Estimates, from a fitted model

P-3m1 RbGdS2O8's ML-estimated cell parameter c is 0.917 nm.

I41/a NaBiF4's ML-estimated cell parameter c is 1.329 nm.